Estimates from a network trained on simulations for materials that may not exist (not first-principles results)

* Cd (0001)/ML PdSe2 contact: ML-r²SCAN+rVV10 with HSE06 band edges (remark: this method failed a lab check) n-type Schottky barrier 0.60 eV
* Hf5Si3 on ZnSe(001): ML-r²SCAN with HSE06 band edges (remark: this method failed a lab check) n-type Schottky barrier 0.90 eV
* BaBeSiO4 (space group Cm): ML-r2SCAN meta-GGA low-frequency dielectric constant 9.5
* Y6Cu10Si2Ir3Pd2 (space group P-1): ML-r²SCAN+rVV10 G 46.7 GPa
* Si0.42Ta0.32Al0.26Ox glass: ML-HSE06 hybrid DFT (remark: a learned potential made the glass) estimated Eg including tail states 4.92 eV
* Re2YZn2P3 (space group P2/m): ML-r²SCAN+rVV10 estimated band gap 0.00 eV
* (1 0 0) Rb2CdGe surface (space group Cmcm): ML-r2SCAN meta-GGA surface energy γ 0.22 J/m²
* Sr3Ti/a-Al2O3: ML-r2SCAN meta-GGA (remark: a learned potential made the glass) work of separation W_sep without relaxation 2.75 J/m²
* Sr4Mn3O10 (space group Cmce): ML-r²SCAN+U and HSE06 low-frequency dielectric constant 21.9
* silicon aluminum boron oxynitride glass (Si0.37Al0.35B0.28O1.123N0.374): ML-r²SCAN with HSE06's shift (remark: a learned potential made the glass; this method failed a lab check) estimated Tauc optical gap 5.62 eV
* Hf10Nb2Tc3P5 (space group P21/m): ML-r2SCAN meta-GGA bulk elastic modulus 175 GPa
* titanium hafnium oxide glass (Hf/(Ti+Hf) = 0.09): ML-r²SCAN with HSE06's shift (remark: a learned potential made the glass; this method failed a lab check) estimated Tauc optical gap 4.02 eV
* Pb (111) coating on GeO2 (110) (rutile structure): ML-r²SCAN+rVV10 with HSE06 band edges n-type Schottky barrier 0.34 eV
* Ca-doped Co at 400 K: ML-r2SCAN meta-GGA free energy of grain boundary segregation -1.51 eV
* Pnma PdGe(101) on P4/nmm BiOBr(001): ML-r²SCAN+rVV10 with HSE06 band edges (remark: this method failed a lab check) n-type Schottky barrier -0.36 eV
* Cd3Be11Te13 (space group P1), temperature: 300: ML-r2SCAN meta-GGA isotropic average of the lattice thermal conductivity tensor at room temperature without isotopic disorder (phonon Boltzmann equation, r2SCAN meta-GGA) 9.5 W m-1 K-1
* Y4GaAs2Se (space group P2/m): ML-r²SCAN+rVV10 enthalpy of formation -1.59 eV atom⁻¹
* Bi2Sb (space group R-3m): ML-r²SCAN+rVV10 enthalpy of formation 0.02 eV atom⁻¹
* Y2RuSnC (space group P4/mmm): ML-r2SCAN meta-GGA (remark: without LO-TO splitting) highest-frequency Γ mode without LO–TO splitting 638 cm^-1
* Ba5MgCu2Sn11O19 (space group Pm), (001) surface: ML-r2SCAN meta-GGA ionization energy 4.35 eV
* Pt(111) on N-ended TaN(0001) (tungsten carbide structure): ML-r²SCAN+rVV10 (remark: this method failed a lab check) interface separation energy 2.61 J/m²
* amorphous Si66Al27Zr7 oxynitride with 50% N: ML-r²SCAN+rVV10 (remark: a learned potential made the glass) modulus of elasticity in tension 169 GPa
* P4O6 (space group I-43m), Cl atom occupying an O lattice site: an ML model of the study of a defect (r²SCAN, against HSE06's band edges, with one trapped carrier's self-interaction removed) (remark: further charges may be stable) E_f(defect) at EF = (EV + EC)/2 for the most favorable chemical potentials 1.58 eV
* Yb2RuCa2 (space group I4/mmm): ML-r2SCAN meta-GGA G 17.4 GPa